an ML model of the study of adsorption in HSE06 (starting from r²SCAN's structures) gives the (10-14) PdAg6 surface in R-3m, rhombohedral a HSE06-calculated nitrogen adsorption energy ΔE_N of 2.09 eV.

ML-RPBE gives the (123) La3Au4Ga7 surface in Immm, orthorhombic a DFT-RPBE NH2 adsorption energy of -0.44 eV.

an ML model of the study of adsorption in HSE06 (starting from r²SCAN's structures) predicts that the (100) CaRh4Sb2 surface in P42/mnm, tetragonal has an OH adsorption energy (HSE06) of -0.85 eV.

ML-RPBE gives the (20-1) La3Ag8Al3 surface in C2/m, monoclinic a DFT (RPBE) adsorption energy for N* of -1.19 eV.

an ML model of the study of adsorption in HSE06 (starting from r²SCAN+rVV10's structures) gives the (010) surface of La3S8H in Pca21 a CO adsorption energy (HSE06) of -0.29 eV.

ML-RPBE predicts that the (010) Ca3Zn2Al9 surface in Fmm2, orthorhombic has a DFT (RPBE) adsorption energy for S* of -2.13 eV.

ML-r2SCAN predicts that the (001) MgGa7SiB7Ir8 surface in Pmmm, orthorhombic has a r²SCAN adsorption energy of CO of -0.98 eV.

ML-RPBE gives the (111) surface of Au in Fm-3m a DFT-RPBE CO adsorption energy of -0.07 eV.